Surrogate-model predictions

We ran estimated HSE06 hybrid DFT on diffusion of the Ni<sub>Si</sub>-v<sub>Si</sub> complex in hexagonal silicon carbide (SiC) (space group P6<sub>3</sub>mc) (4H, singly positive) and found that its migration barrier is 4.89 eV.